Rough figures, taken from calculations and perturbed at random

Task: estimate the approximate HSE06 hybrid DFT result for Ca on Al's site next to Ti on Al's site in alpha-Al2O3 (space group R-3c).
Answer: E_bind (positive = bound) for Ca_Al (q = -1) + Ti_Al (q = 0) -> (Ca_Al–Ti_Al) (q = -1) 0.26 eV

Task: estimate the approximate HSE06 hybrid DFT result for the (Y_Hf–Sr_Hf) defect complex in polar orthorhombic HfO2 (space group Pca21, No. 29).
Answer: E_bind (positive = bound) for Sr_Hf (q = 0) + Y_Hf (q = -1) -> (Sr_Hf–Y_Hf) (q = -1) 0.37 eV